| crystal | space group | case | functional | remark | result |
|---|---|---|---|---|---|
| Y₂BiO₂(001) (I4/mmm) contact to Mg₂NF(001) (I4₁/amd) | - | - | ML-r2SCAN+rVV10 with HSE06 band edges | this method failed a lab check | n-SBH 1.3 eV |
| Rh₄Al₄Ga(301) | I4/mmm | - | ML-DFT (r2SCAN) | - | WF 4.8 eV |
| amorphous Ta44Zr30Bi26 oxide | - | - | ML-r2SCAN with HSE06's shift | a learned potential made the glass; this method failed a lab check | predicted Tauc band gap 4.2 eV |
| CsBaAu₂Pt | Cmcm | - | ML-DFT (r2SCAN) | - | formation enthalpy -0.5 eV atom⁻¹ |
| junction between SiGe (Ge content 50%) and CdS, coherently strained to (001)-oriented Si | - | - | ML-HSE06 with spin–orbit coupling | this method failed a lab check | CBO (CdS relative to Si₀.₅Ge₀.₅) -0.5 eV |
| CaAc2H8 | Immm | - | ML-DFT (r2SCAN) | - | high-frequency dielectric constant ε∞ (r2SCAN) 5.4 |
| Y2MgCoO6 | R-3 | (10-14) surface, from the bulk band edges | ML-hybrid DFT (HSE06) | - | VBM depth below vacuum 7.4 eV |
| AlAs0.5Sb0.5/GaAs on AlAs0.875P0.125(001) | - | - | ML-HSE06 with spin–orbit coupling | this method failed a lab check | VBO (AlAs₀.₅Sb₀.₅ relative to GaAs) 0.2 eV |
| BaVReGe6Ru4 | Pnma | (010) surface | ML-RPBE | - | energy of hydrogen adsorption with the revised Perdew–Burke–Ernzerhof (RPBE) functional -0.4 eV |
| barium zirconium oxide | I4/mcm | point defect Ni_Zr | ML-hybrid DFT (HSE06) | further charges may be stable | transition level ε(0/-1) measured from the VBM 1.1 eV |
| Na₄AlNH₄ | Cmc2₁ | - | ML-r2SCAN+rVV10 | - | CBM effective mass 0.4 mₑ |
| Ti2Nb5CrAuS6 | R3m | - | ML-DFT (r2SCAN) | - | predicted energy gap 0.0 eV |
| junction between La₀.₅Y₀.₅ScO₃ and NaNbO₃, coherently strained to (001)-oriented LSAT | - | - | an ML model of a dielectric-dependent hybrid with spin–orbit coupling | this method failed a lab check | CBO (NaNbO₃ relative to La₀.₅Y₀.₅ScO₃) -3.1 eV |
| amorphous Ta47Si37P16 oxide | - | - | ML-DFT (r2SCAN) | a learned potential made the glass | static dielectric constant 9 |
| strontium monocarbide(100) | C2/m | - | ML-DFT (r2SCAN) | - | OH adsorption energy using the regularized-restored SCAN (r²SCAN) functional -2.3 eV |
| BaMnPoSe₆ | P312 | - | ML-DFT (r2SCAN) | - | CBM effective mass 1.4 mₑ |
| WC on diamond(110) | - | - | ML-r2SCAN with HSE06 band edges | this method failed a lab check | n-SBH 4.2 eV |
| 1L-PbI₂ on a Sn(100) electrode | - | - | ML-r2SCAN+rVV10 with HSE06 band edges | this method failed a lab check | n-SBH -0.1 eV |
| Ti₁₈Nb₄Cu₃Ir₈Ru₄ | P6₃/mmc | - | ML-DFT (r2SCAN) | - | formation enthalpy -0.7 eV atom⁻¹ |
| VNiRuIr(001) | Pmmm | - | ML-DFT (r2SCAN) | - | WF 4.7 eV |
| Pd2As on ZnO(000-1) | - | - | ML-r2SCAN with HSE06 band edges | this method failed a lab check | n-SBH 0.9 eV |
| 1L-SnSe₂ on a CoSi₂(110) electrode | - | - | ML-r2SCAN+rVV10 | - | unrelaxed work of separation W_sep 3.5 J/m^2 |
| amorphous Si57Ta43 oxide | - | - | an ML model of a learned potential | - | specific mass 4.2 g/cm³ |
| I₂C(101) | Pnnm | - | an ML model of the study of adsorption in HSE06+D4 (starting from r2SCAN's structures) | - | ΔE_ads(OH) at the HSE06-D4 level 1.4 eV |
| Ga₇Te₁₀ | R32 | point defect Sb_Te | an ML model of the study of a defect (r2SCAN+rVV10, against HSE06's band edges) | further charges may be stable | defect formation energy E_f (EF at midgap, most favorable chemical potentials) 0.6 eV |
| amorphous La₀.₅₇Mg₀.₂₆Zr₀.₁₇Ox | - | - | ML-r2SCAN+rVV10 | a learned potential made the glass | ΔE_form -3.5 eV atom⁻¹ |
| Al0.5625Ga0.4375As0.4375P0.5625/In0.3125Al0.1875Ga0.5As on GaAs(001) | - | - | ML-HSE06 with spin–orbit coupling | this method failed a lab check | VBO (Al₀.₅₆₂₅Ga₀.₄₃₇₅As₀.₄₃₇₅P₀.₅₆₂₅ relative to In₀.₃₁₂₅Al₀.₁₈₇₅Ga₀.₅As) -0.5 eV |
| Ba3CaNi2Mo2O12 | P-3m1 | - | ML-r2SCAN+U and HSE06 | - | electronic part of the relative permittivity (εel) 4.7 |
| amorphous Nb-Hf-Zr-Ta-O-N (cation ratio Nb:Hf:Zr:Ta = 36:35:16:13, N/(N+O) = 0.46) | - | - | ML-r2SCAN+rVV10 | a learned potential made the glass | gravimetric density 7.5 g/cm³ |
| Sr2CdP2 | Cmc21 | (111) surface | ML-r2SCAN+rVV10 | - | VBM depth below vacuum 3.4 eV |
| amorphous Ti₀.₅₁Hf₀.₂₈Al₀.₂₁Ox | - | - | ML-r2SCAN+rVV10 | a learned potential made the glass | ΔE_form -3.4 eV atom⁻¹ |
| AgV₄O₁₀(101) | P1 | - | ML-RPBE | - | E_ads of CH₃ (RPBE) 0.4 eV |